Estimates, from a fitted model

# ML-estimated band gap [eV]; ML-estimated highest optical mode frequency [cm⁻¹]; ML-estimated average atomic volume [Å³]; ML-estimated Debye temperature [K]
Cs1.9Rb0.1Sn2IBr5 1.72 110 40 131
Cs2ZrAg2S4 2.85 380 28 188
CuGa0.65In0.35Se2 1.36 250 23 245
Ba0.5Sr0.5Te [Fm-3m] 3.29 120 39 185
GaN0.97As0.03 2.94 690 11.7 619
Ba2Ge2NiOS6 2.43 680 24 253
Au2Ge2O7 2.80 840 14.3 238
CrMoHSO7 2.50 1900 13.0 339
K3LuO13P3Sb 5.02 1100 14.9 384
BaMoO7Sb2 3.04 910 16.3 266
Li0.6Ag2.4NbO4 2.54 800 13.4 246
Al0.96In0.04Sb 1.65 330 29 289
Cu1.72Zn1.16Sn0.9603Si0.0297Se4 [I-4, tetragonal] 1.04 290 23 246
AgCo2CuS4 0.68 390 16.7 296
CoAl0.8Cr0.2O2 2.66 720 9.6 642
GaSb0.91As0.09 0.65 240 28 276
BaZrO0.61Se2.39 [Pnma] 1.47 440 25 244
SnZr0.63Ti0.37Se3 [Pnma, orthorhombic] 0.80 280 25 199
Mn2O3Pr2S2 1.64 500 16.4 316
Cs7S6Ta 3.01 380 38 125
Br4F2Rb2Zr 3.79 440 29 155
CuEuFTe 1.98 250 20 205
Gd2Se3S12 2.04 470 24 205
Ag2Zn0.05Cd0.95GeS4 2.27 390 23 226